Estimated by a model fitted to DFT

We ran estimated HSE06 on a vacancy of O next to interstitial Ga in beta-Ga2O3 (space group C2/m) (remark: shallow levels aren't counted) and found that its (+1/-1) transition level below the conduction band is 0 eV.
We ran ML-HSE06 on an aluminum–tin defect pair (Al_Si–Sn_Hf) in hafnium(IV) silicate (space group I4_1/amd) (remark: shallow levels aren't counted) and found that its (+1/0) donor level below the conduction band is 7.05 eV.
When Nb on Ga's site next to interstitial N in wurtzite GaN (space group P63mc) is calculated with ML-HSE06 (remark: shallow levels aren't counted), the (+1/0) donor level below the conduction band is 0.68 eV.
We ran ML-HSE06 on C on La's site next to Hf on La's site in hexagonal La2O3 (space group P-3m1) (remark: shallow levels aren't counted) and found that its (+3/+2) triple donor level below the conduction band is 4.82 eV.
When Re on Ca's site next to S on F's site in CaF2 (space group Fm-3m) is calculated with estimated HSE06 (remark: shallow levels aren't counted), the (0/-1) acceptor level below the conduction band is 2.2 eV.
We ran ML-estimated HSE06 on P on Al's site next to a vacancy of La in rhombohedral LaAlO3 (space group R-3c) (remark: shallow levels aren't counted) and found that its (+1/0) donor level below the conduction band is 4.93 eV.
When Mo on Hf's site next to P on O's site in monoclinic HfO2 (space group P21/c) is calculated with ML-estimated HSE06 (remark: shallow levels aren't counted), the (+7/+5) transition level below the conduction band is 4.21 eV.
We ran surrogate HSE06 on a carbon–oxygen defect pair (C_Y–O_i) in bixbyite yttrium(III) oxide (remark: shallow levels aren't counted) and found that its (-3/-5) transition level below the conduction band is 0.33 eV.
When a silver–fluorine defect pair (Ag_Si–F_i) in elemental silicon is calculated with surrogate HSE06 (remark: shallow levels aren't counted), the (+1/0) donor level below the conduction band is 0.7 eV.
When In on Ga's site next to Zr on Ga's site in zinc-blende GaP (space group F-43m) is calculated with surrogate HSE06 (remark: shallow levels aren't counted), the (+1/0) donor level below the conduction band is 0.42 eV.
When a vacancy–lithium defect pair (Va_C–Li_i) in 4H-carborundum is calculated with ML-predicted HSE06 (remark: shallow levels aren't counted), the (+2/+1) double donor level below the conduction band is 2.08 eV.
When Cl on Se's site next to Ga on W's site in 2H-WSe2 (space group P63/mmc) is calculated with ML-HSE06 (remark: shallow levels aren't counted), the (-1/-2) double acceptor level below the conduction band is 0.75 eV.
We ran ML-predicted HSE06 on Be on Sn's site next to interstitial vanadium (V, which isn't a vacancy) in rutile SnO2 (space group P42/mnm) (remark: shallow levels aren't counted) and found that its (+2/+1) double donor level below the conduction band is 2.48 eV.
When a chromium–nitrogen defect pair (Cr_i–N_i) in aluminium nitride is calculated with surrogate HSE06 (remark: shallow levels aren't counted), the (+3/+2) triple donor level below the conduction band is 4.95 eV.
When a sodium–oxygen defect pair (Na_i–O_i) in α-quartz silicon(IV) oxide is calculated with surrogate HSE06 (remark: shallow levels aren't counted), the (+1/0) donor level below the conduction band is 5.02 eV.
When an iron–iron defect pair (Fe_Ti–Fe_i) in rutile titanium(IV) oxide is calculated with ML-HSE06 (remark: shallow levels aren't counted), the (+3/+2) triple donor level below the conduction band is 2.71 eV.
We ran ML-HSE06 on a germanium–tungsten defect pair (Ge_Zn–W_In) in indium gallium zinc oxide (space group P2/m) (alloy with ordered site occupancy) (remark: shallow levels aren't counted) and found that its (+5/+4) transition level below the conduction band is 1.41 eV.
When a barium–magnesium defect pair (Ba_Zr–Mg_Zr) in monoclinic zirconium oxide (space group P2_1/c) is calculated with ML-predicted HSE06 (remark: shallow levels aren't counted), the (-2/-4) transition level below the conduction band is 2.73 eV.
We ran ML-HSE06 on a silver–gallium defect pair (Ag_Ge–Ga_Ge) in germanium (remark: shallow levels aren't counted) and found that its (0/-1) acceptor level below the conduction band is 0.58 eV.
We ran ML-estimated HSE06 on an arsenic–lithium defect pair (As_Ga–Li_Ga) in gallium monoarsenide (remark: shallow levels aren't counted) and found that its (0/-1) acceptor level below the conduction band is 0.29 eV.
We ran ML-HSE06 on a potassium–cobalt defect pair (K_Mg–Co_i) in magnesium monoxide (remark: shallow levels aren't counted) and found that its (+2/+1) double donor level below the conduction band is 5.04 eV.
When a fluorine–lutetium defect pair (F_O–Lu_Al) in sapphire (aluminium oxide) is calculated with estimated HSE06 (remark: shallow levels aren't counted), the (+1/-1) transition level below the conduction band is 1.12 eV.
When Ta on Si's site next to Y on Si's site in ZrSiO4 (space group I41/amd) is calculated with ML-predicted HSE06 (remark: shallow levels aren't counted), the (+1/0) donor level below the conduction band is 5.62 eV.
We ran ML-estimated HSE06 on a silver–tellurium defect pair (Ag_Al–Te_As) in aluminium arsenide (remark: shallow levels aren't counted) and found that its (+1/0) donor level below the conduction band is 1.89 eV.